These calculated values have been blurred a little, so none is exact

At the approximate HSE06 level, a complex of Mg occupying one Hf site and the Ta-on-Hf substitution at nearest-neighbour separation in monoclinic HfO2 shows a neutral-state association energy of 3.37 eV. At the approximate HSE06 level, Al replacing a Si atom paired with interstitial Cu in Si-I shows a binding energy evaluated at the valence band's top of 0.57 eV. At the approximate HSE06 level, C on S's site next to Cl on S's site in 2H-MoS2 (P63/mmc) shows a binding energy (positive if they attract) (C_S(0) + Cl_S(+1) → C_S–Cl_S(+1)) of 0.09 eV. At the approximate HSE06 level, the Cl_Se-Mo_W pair in 2H-WSe2 (P63/mmc) shows a binding energy (positive if they attract) (Cl_Se(0) + Mo_W(0) → Cl_Se–Mo_W(0)) of 0.34 eV. According to approximate HSE06, P on Ge's site next to interstitial O in zinc-blende SiGe (F-43m) (an ordered alloy) has a binding energy for all-neutral constituents of 0.08 eV. At the approximate HSE06 level, the Te_P-H_i complex in zinc-blende GaP (remark: Te_P–H_i(+2) is lower with its parts further apart) shows a fixed-charge binding energy for Te_P(+1) + H_i(+1) → Te_P–H_i(+2) of -0.61 eV. At the approximate HSE06 level, a complex of As at a N site and a Zn_Ga substitution in wurtzite GaN (remark: As_N–Zn_Ga can rearrange into a lower defect) shows a binding energy associated with As_N(0) + Zn_Ga(-1) → As_N–Zn_Ga(-1) of -0.01 eV. At the approximate HSE06 level, Ti on the Si site next to a N atom at an interstitial site in 4H-SiC (remark: Ti_Si–N_i can rearrange into a lower defect; N_i can rearrange into a lower defect) shows a binding energy (positive if they attract) (Ti_Si(0) + N_i(+1) → Ti_Si–N_i(+1)) of 0.79 eV. According to approximate HSE06, Ge on Zr's site next to Si on Zr's site in m-ZrO2 has a binding energy (positive if they attract) (Ge_Zr(0) + Si_Zr(+1) → Ge_Zr–Si_Zr(+1)) of 0.59 eV. According to approximate HSE06, Y on Al's site next to a vacancy of O in α-Al2O3 (R-3c) (remark: a lower state of Y_Al–v_O(+3) may be missing) has a complex binding energy with E_F at the valence band's top of 0.74 eV.